Machine-learning estimates for materials that may not exist

Task: estimate the ML-r2SCAN+rVV10 result for the interface between Ni(001) and TaN-terminated Ta2N(−12−11) (remark: this method failed a lab check).
Answer: metal–substrate work of adhesion Wa (not exceeding 2σ_metal) 4.6 J/m^2

Task: estimate the ML-r2SCAN+rVV10 result for the interface between Tl(0001) and baddeleyite-type HfO2(001) (remark: this method failed a lab check).
Answer: metal–substrate work of adhesion Wa (not exceeding 2σ_metal) 0.6 J/m^2

Q: What does ML-r2SCAN+rVV10 give for the interface between Cu3Au(111) and Ga-terminated Ti2GaC(0001) (remark: this method failed a lab check)?
A: The metal–substrate work of adhesion Wa (not exceeding 2σ_metal) is 2.9 J/m^2.

Q: What does ML-r2SCAN+rVV10 give for the interface between Al3Sc(111) and Na2O(111) (remark: this method failed a lab check)?
A: The metal–substrate work of adhesion Wa (not exceeding 2σ_metal) is 0.6 J/m^2.

Q: What does ML-r2SCAN+rVV10 give for the interface between CoAl(110) and Pb-terminated PbTiO3(100) (remark: this method failed a lab check)?
A: The metal–substrate work of adhesion Wa (not exceeding 2σ_metal) is 0.9 J/m^2.

Task: estimate the ML-r2SCAN+rVV10 result for the interface between Cu(001) and AlF3(01−12) (remark: this method failed a lab check).
Answer: metal–substrate work of adhesion Wa (not exceeding 2σ_metal) 0.41 J/m^2

Q: What does ML-r2SCAN+rVV10 give for Ni(111) on NiSi(111) (MnP structure) (remark: this method failed a lab check)?
A: The metal–substrate work of adhesion Wa (not exceeding 2σ_metal) is 3.9 J/m^2.

Q: What does ML-r2SCAN+rVV10 give for the interface between CuZn(110) and TiC(001) (remark: this method failed a lab check)?
A: The metal–substrate work of adhesion Wa (not exceeding 2σ_metal) is 2.2 J/m^2.

Q: What does ML-r2SCAN+rVV10 give for the interface between Pd(111) and N-terminated Ta2N(11−21) (remark: this method failed a lab check)?
A: The metal–substrate work of adhesion Wa (not exceeding 2σ_metal) is 3.2 J/m^2.

Q: What does ML-r2SCAN+rVV10 give for the interface between Ir(001) and VC(110) (remark: this method failed a lab check)?
A: The metal–substrate work of adhesion Wa (not exceeding 2σ_metal) is 6 J/m^2.

Q: What does ML-r2SCAN+rVV10 give for the interface between Li(110) and rock salt-type TaN(110) (remark: this method failed a lab check)?
A: The metal–substrate work of adhesion Wa (not exceeding 2σ_metal) is 1.1 J/m^2.

Q: What does ML-r2SCAN+rVV10 give for the interface between Ni(111) and La2O3(0001) (remark: this method failed a lab check)?
A: The metal–substrate work of adhesion Wa (not exceeding 2σ_metal) is 1.3 J/m^2.

Task: estimate the ML-r2SCAN+rVV10 result for the interface between Pb(001) and IrSi(011) (remark: this method failed a lab check).
Answer: metal–substrate work of adhesion Wa (not exceeding 2σ_metal) 0.9 J/m^2

Q: What does ML-r2SCAN+rVV10 give for Cu(001) on B2O3(01−11) (trigonal boria structure) (remark: this method failed a lab check)?
A: The metal–substrate work of adhesion Wa (not exceeding 2σ_metal) is 0.44 J/m^2.

Q: What does ML-r2SCAN+rVV10 give for Zr(0001) on MoB2(10−14) (rhombohedral MoB2 structure) (remark: this method failed a lab check)?
A: The metal–substrate work of adhesion Wa (not exceeding 2σ_metal) is 4.0 J/m^2.

Q: What does ML-r2SCAN+rVV10 give for the interface between TiN(001) and Mo2C(110) (remark: this method failed a lab check)?
A: The metal–substrate work of adhesion Wa (not exceeding 2σ_metal) is 2.9 J/m^2.

Task: estimate the ML-r2SCAN+rVV10 result for the interface between CoAl(110) and Ta2O5(110) (remark: this method failed a lab check).
Answer: metal–substrate work of adhesion Wa (not exceeding 2σ_metal) 1.2 J/m^2

Q: What does ML-r2SCAN+rVV10 give for the interface between Zr(0001) and TaN-terminated Ta2N(10−11) (remark: this method failed a lab check)?
A: The metal–substrate work of adhesion Wa (not exceeding 2σ_metal) is 3.8 J/m^2.

Q: What does ML-r2SCAN+rVV10 give for the interface between Sb(0001) and Y2O3(110) (remark: this method failed a lab check)?
A: The metal–substrate work of adhesion Wa (not exceeding 2σ_metal) is 0.45 J/m^2.

Task: estimate the ML-r2SCAN+rVV10 result for Ce(111) on ZrO2-ended BaZrO3(001) (cubic perovskite structure) (remark: this method failed a lab check).
Answer: metal–substrate work of adhesion Wa (not exceeding 2σ_metal) 1.5 J/m^2

Task: estimate the ML-r2SCAN+rVV10 result for Sc(0001) on YF3(010) (β-YF3 structure) (remark: this method failed a lab check).
Answer: metal–substrate work of adhesion Wa (not exceeding 2σ_metal) 0.9 J/m^2

Task: estimate the ML-r2SCAN+rVV10 result for Pb(111) on TiAl-ended Ti3AlN(001) (antiperovskite structure) (remark: this method failed a lab check).
Answer: metal–substrate work of adhesion Wa (not exceeding 2σ_metal) 0.9 J/m^2

Q: What does ML-r2SCAN+rVV10 give for Pb(111) on NbN(110) (rock salt structure) (remark: this method failed a lab check)?
A: The metal–substrate work of adhesion Wa (not exceeding 2σ_metal) is 0.9 J/m^2.

Task: estimate the ML-r2SCAN+rVV10 result for Mo(110) on BeAl2O4(101) (olivine structure) (remark: this method failed a lab check).
Answer: metal–substrate work of adhesion Wa (not exceeding 2σ_metal) 1.8 J/m^2

Q: What does ML-r2SCAN+rVV10 give for the interface between Fe(110) and Ti-terminated Ti3AlC2(0001) (remark: this method failed a lab check)?
A: The metal–substrate work of adhesion Wa (not exceeding 2σ_metal) is 4.6 J/m^2.

Task: estimate the ML-r2SCAN+rVV10 result for the interface between AgMg(110) and KTaO3(110) (remark: this method failed a lab check).
Answer: metal–substrate work of adhesion Wa (not exceeding 2σ_metal) 1.0 J/m^2

Task: estimate the ML-r2SCAN+rVV10 result for the interface between Zn(0001) and Ta2O5(111) (remark: this method failed a lab check).
Answer: metal–substrate work of adhesion Wa (not exceeding 2σ_metal) 0.50 J/m^2

Q: What does ML-r2SCAN+rVV10 give for the interface between Pd(001) and SnO2(110) (remark: this method failed a lab check)?
A: The metal–substrate work of adhesion Wa (not exceeding 2σ_metal) is 1.7 J/m^2.

Task: estimate the ML-r2SCAN+rVV10 result for the interface between Ni(001) and B-terminated HfB2(0001) (remark: this method failed a lab check).
Answer: metal–substrate work of adhesion Wa (not exceeding 2σ_metal) 6 J/m^2

Task: estimate the ML-r2SCAN+rVV10 result for the interface between Al(111) and Ti-terminated Ti2AlC(0001) (remark: this method failed a lab check).
Answer: metal–substrate work of adhesion Wa (not exceeding 2σ_metal) 2.0 J/m^2

Q: What does ML-r2SCAN+rVV10 give for Cd(0001) on MoO2(010) (tugarinovite structure) (remark: this method failed a lab check)?
A: The metal–substrate work of adhesion Wa (not exceeding 2σ_metal) is 0.6 J/m^2.

Task: estimate the ML-r2SCAN+rVV10 result for Ru(0001) on NiSi2(110) (fluorite structure) (remark: this method failed a lab check).
Answer: metal–substrate work of adhesion Wa (not exceeding 2σ_metal) 4.5 J/m^2